Formula & Symmetry & Case & Functional & Remark & Result \\
\hline
monoclinic Tb5PSe5 (010) & C2/m & - & ML-r²SCAN & - & electron work function 3.11 eV \\
Ti3Y–amorphous ZrO2 interface & - & - & ML-r²SCAN & a learned potential made the glass; this method failed a lab check & effective metal work function 3.60 eV \\
orthorhombic IrRu3S8 & Immm & neutral S vacancy, S-rich & ML-r²SCAN & - & energy of formation 2.79 eV \\
GaF3(0001)/MgSiN2(100) & - & - & ML-r²SCAN+rVV10 & this method failed a lab check & interface separation energy 2.71 J/m² \\
tetragonal Mo2SmTlO8 & P4/nnc & substitutional N impurity at the O site, in the growth that favours it most & ML-r²SCAN with HSE06 band edges & further charges may be stable & formation energy with the Fermi level at midgap 2.69 eV \\
Na2TePuSe4 & P1 & - & ML-r²SCAN+rVV10 & - & average electron effective mass 8.0 m0 \\
Sr5SeS4 & I4/mmm & Sr migration by the interstitial mechanism, charge: 2, path: the easiest & ML-HSE06 on a learned potential's paths & - & migration energy ΔEm 0.90 eV \\
NaFe2Mo3O12 & P-1 & - & ML-r²SCAN+U and HSE06 & - & total (electronic + ionic) dielectric constant 9.7 \\